Neither calculated nor measured, every value below is a machine-learned model's estimate of what the named method would find. Some random noise has been added.

Question: For the Tl(0001)-on-TaN-terminated ε-TaN-structured TaN(112̄1) interface carrying H impurities at 1.3e15 cm⁻² (remark: this method has passed no lab check, and failed one on pairs that react), what is the relaxed separation work (lower of the values for leaving the impurity on the film or on the substrate) in surrogate r²SCAN+rVV10? Answer: about 0.6 J/m^2.
With surrogate r2SCAN, the separation energy per unit area (after relaxation, impurity kept on the side that minimizes the energy) for the In(101)/Si₂N₂O(010) interface after the addition of Mg at 1.22 monolayer coverage (remark: not checked against measurements) is 1.5 J/m^2.
Density functional theory with surrogate r²SCAN+rVV10 puts the separation energy per unit area (after relaxation, impurity kept on the side that minimizes the energy) for a film of Mg(0001) on MoB₂(101̄4) with Cl at 10.3 atoms per nm² at the interface (remark: this method has passed no lab check, and failed one on pairs that react) at 0.7 J/m^2.
For AgMg(110) bonded to Si-terminated Ti₃SiC₂(0001) with H at 0.17 monolayer coverage in between (remark: not checked against measurements), the relaxed separation work expected from surrogate r2SCAN is 1.7 J/m^2.
Modelling In(101) in contact with baddeleyite-structured ZrO₂(111) across an interface containing F at a coverage of 3/4 ML (remark: not checked against measurements) with surrogate r2SCAN, one finds that the work of separation (relaxed, with the impurity staying on whichever surface gives the lower energy) is 1.2 J/m^2.
Surrogate r2SCAN puts the interfacial work of separation for baddeleyite-structured ZrO₂(001) covered first with 1/4 ML of F and then with Ni(111) (remark: not checked against measurements) at 1.47 J/m^2.
Here the separation energy per unit area (after relaxation, impurity kept on the side that minimizes the energy) for Sn(100)/C49-structured TiSi₂(010) with P at a coverage of 0.25 ML between film and substrate (remark: this method has passed no lab check, and failed one on pairs that react) is given by surrogate r²SCAN+rVV10 as 1.23 J/m^2.
